ML estimates:

formula	space group	system	method	remark	result
ML SnS in contact with Pd (100)	-	-	ML-r2SCAN+rVV10 with HSE06 band edges	this method failed a lab check	Φ$_{Bn}$ 0.8 eV
KGeI3	P63/mmc	at 300 K	ML-r2SCAN+U+rVV10	-	lattice thermal conductivity without isotope scattering 0.5 W/m-K
Ba3SnTeS4	Cmcm	(001) surface, from the bulk band edges	ML-r²SCAN	-	ionisation energy 4.7 eV
junction between Ga$_{0.6875}$Al$_{0.3125}$N and Ga$_{0.75}$In$_{0.25}$N, strained to Al$_{0.5}$Ga$_{0.5}$N (0001)	-	-	ML-HSE06 + SOC	this method failed a lab check	band offset CBM(In$_{0.25}$Ga$_{0.75}$N) − CBM(Al$_{0.3125}$Ga$_{0.6875}$N) -1.1 eV
SnGeSiS6	P21/c	-	ML-r2SCAN+rVV10	without LO-TO splitting	top zone-centre optical mode 562 cm⁻¹
monoclinic MoO$_2$ (10$\bar{1}$) contact to hexagonal AlN (11$\bar{2}$0), fit 3	-	-	ML-r2SCAN+rVV10 with HSE06 band edges	this method failed a lab check	Φ$_{Bn}$ 3.4 eV
junction between Al$_{0.5625}$Ga$_{0.4375}$As$_{0.4375}$Sb$_{0.5625}$ and In$_{0.75}$Ga$_{0.25}$As$_{0.25}$P$_{0.75}$, strained to GaAs (110)	-	-	ML-HSE06 + SOC	this method failed a lab check	band offset CBM(In$_{0.75}$Ga$_{0.25}$As$_{0.25}$P$_{0.75}$) − CBM(Al$_{0.5625}$Ga$_{0.4375}$As$_{0.4375}$Sb$_{0.5625}$) -0.2 eV
BaB$_3$C$_2$N	Pmma	-	ML-r²SCAN	-	ρ(300 K) 36 uOhm cm